Estimates for ideal, clean interfaces

Crystal  Method  Remark  Work of separation [J/m²]
cubic LaPt2 (111)/cubic BaO (100) interface  ML-r²SCAN+rVV10  this method failed a lab check: work of separation  1.01
hexagonal Mg (0001)/tetragonal W2B (101) interface  ML-r²SCAN+rVV10  -  2.83